Predictions of a model fitted to DFT for materials that may not exist

Q: What does ML-r²SCAN+rVV10 with HSE06 band edges give for Mo on As's site in Ba3Ga3As5 (R-3c) (remark: further charges may be stable)?
A: The acceptor ionization energy (0/-1) is 0.73 eV.

Task: estimate the ML-DFT-HSE06 result for C on P's site in AgP15 (P-1) (remark: further charges may be stable).
Answer: acceptor ionization energy (0/-1) 0.54 eV

Task: estimate the ML-r²SCAN with HSE06 band edges result for S replacing N in CaMg2N2 (P-3m1) (remark: further charges may be stable).
Answer: acceptor ionization energy (0/-1) 3.39 eV

Task: estimate the ML-DFT-HSE06 result for Mg replacing Er in ErCuS2 (Pnma) (remark: further charges may be stable; 4f levels left out).
Answer: acceptor ionization energy (0/-1) 0.08 eV

Q: What does ML-DD-RSH-CAM give for F vacancy in BaBi2Ge2O7F2 (P-1) (remark: further charges may be stable)?
A: The acceptor ionization energy (0/-1) is 5.26 eV.

Task: estimate the ML-DFT-HSE06 result for vanadium replacing Cu in YCuMgO3 (R3m) (remark: further charges may be stable).
Answer: acceptor ionization energy (0/-1) 3.17 eV

Q: What does ML-r²SCAN with HSE06 band edges give for an O-site vacancy in Be5O3Se2 (I-4m2) (remark: further charges may be stable)?
A: The acceptor ionization energy (0/-1) is 3.63 eV.

Q: What does ML-DFT-HSE06 give for N replacing S in CuAlGeS4 (I-4) (remark: further charges may be stable)?
A: The acceptor ionization energy (0/-1) is 1.15 eV.

Q: What does ML-r²SCAN+rVV10 with HSE06 band edges give for In on Sn's site in SnS2 (P21/c) (remark: further charges may be stable)?
A: The acceptor ionization energy (0/-1) is 0.88 eV.

Task: estimate the ML-DFT-HSE06 result for Sn replacing vanadium in V2O5 (Pnma) (remark: further charges may be stable).
Answer: acceptor ionization energy (0/-1) 2.06 eV

Q: What does ML-DFT-HSE06 give for Mn replacing Ga in Gd5GaO9 (P-1) (remark: further charges may be stable)?
A: The acceptor ionization energy (0/-1) is 2.69 eV.

Q: What does ML-r²SCAN with HSE06 band edges give for Li replacing Ca in CaAl2O4-II (remark: further charges may be stable)?
A: The acceptor ionization energy (0/-1) is 1.66 eV.

Task: estimate the ML-PBE0 result for Mg on In's site in In2O3 (Ia-3) (remark: further charges may be stable).
Answer: acceptor ionization energy (0/-1) 1.16 eV

Task: estimate the ML-r²SCAN+rVV10 with HSE06 band edges result for Te on F's site in C8H4F3N (P21/c) (remark: further charges may be stable).
Answer: acceptor ionization energy (0/-1) 2.95 eV

Task: estimate the ML-r²SCAN+rVV10 with HSE06 band edges result for Sb on Se's site in ZrSe3 (P21/m) (remark: further charges may be stable).
Answer: acceptor ionization energy (0/-1) 0.71 eV

Task: estimate the ML-DFT-HSE06 result for N replacing S in LiZn2AlS4 (I-4) (remark: further charges may be stable).
Answer: acceptor ionization energy (0/-1) 0.90 eV